A fitted model's guesses for known or invented materials (not first-principles results):

At the ML-DFT (r2SCAN) level, Mg2Cu(AsO4)2 in Pcca, no. 54 (at 300 K) shows a lattice thermal conductivity κl in the absence of isotopic disorder of 7.1 W/(m·K). According to ML-DFT (r2SCAN), Hf2Zn4Ge2MoO12 in P4322 has an isotope-pure κph at T = 300 K, averaged over directions (BTE, r2SCAN) of 4.1 W/(m·K). According to ML-DFT (r2SCAN), Ca2InO2(BO3) in Pbam, no. 55 (temperature: 300) has an isotope-pure κph at T = 300 K, averaged over directions (BTE, r2SCAN) of 4.5 W/(m·K). At the ML-DFT (r2SCAN) level, Ba3V2O8 (barium orthovanadate) in R-3m, no. 166 (temperature: 300) shows an isotope-pure κph at T = 300 K, averaged over directions (BTE, r2SCAN) of 1.08 W/(m·K). At the ML-DFT (r2SCAN) level, MnVO4·H2O in C2/c, no. 15 (at 300 K) shows a lattice thermal conductivity κl in the absence of isotopic disorder of 4.6 W/(m·K). According to ML-DFT (r2SCAN), NaBaBS3 in C2/m (at 300 K) has a lattice thermal conductivity κl in the absence of isotopic disorder of 0.84 W/(m·K). At the ML-r2SCAN+rVV10 level, Li2Ca2ThS5 in C2/m, no. 12 shows an isotope-pure κph at T = 300 K, averaged over directions (BTE, r2SCAN) of 3.3 W/(m·K). According to ML-r2SCAN+rVV10, Ca4SiAs4 in P-43n has an isotope-pure κph at T = 300 K, averaged over directions (BTE, r2SCAN) of 2.63 W/(m·K). At the ML-DFT (r2SCAN) level, Sr3GeO4(O2) in Pbcn, no. 60 (at 300 K) shows a lattice thermal conductivity κl in the absence of isotopic disorder of 1.61 W/(m·K). According to ML-DFT (r2SCAN), Ra2LaRuO6 in Fm-3m, no. 225 has an isotope-pure κph at T = 300 K, averaged over directions (BTE, r2SCAN) of 3.3 W/(m·K). According to ML-DFT (r2SCAN), AlZn7Ge8As8P7 in Cm, no. 8 has an isotope-pure κph at T = 300 K, averaged over directions (BTE, r2SCAN) of 17.7 W/(m·K). At the ML-DFT (r2SCAN) level, Rb4Sn2Br3Cl9 in Cm, no. 8 shows an isotope-pure κph at T = 300 K, averaged over directions (BTE, r2SCAN) of 0.317 W/(m·K).